compound  symmetry  method  result
La6Ga5Co16Ge13  No. 10  ML-r2SCAN  Drude plasma frequency 1.8 eV
MnFeGe  No. 113  ML-r²SCAN, from the Fermi surface  ⟨ħω_p⟩ 2.7 eV
CrY5Pd6  No. 65  ML-r2SCAN  Drude plasma frequency 4.4 eV
Si2Ge2Mo3N9  P-6m2  ML-r2SCAN  Drude plasma frequency 2.2 eV
In4Zn5Ga  No. 123  ML-r2SCAN  Drude plasma frequency 9.4 eV
Ca2Cu2Si3  Cmcm  ML-r2SCAN  Drude plasma frequency 3.5 eV
CaMgB4  C2/m  ML-r2SCAN  Drude plasma frequency 4.3 eV
Zr7ScSb8C4  No. 221  ML-r2SCAN  Drude plasma frequency 3.4 eV
CaTb2Cd2AsPd3  Pmm2  ML-r2SCAN  Drude plasma frequency 3.4 eV
MgTi5Pd6  Immm  ML-r2SCAN  Drude plasma frequency 3.0 eV
Cr3Al2Si4  No. 63  ML-r2SCAN  Drude plasma frequency 2.4 eV
YRh2GaAg  No. 129  ML-r2SCAN  Drude plasma frequency 3.8 eV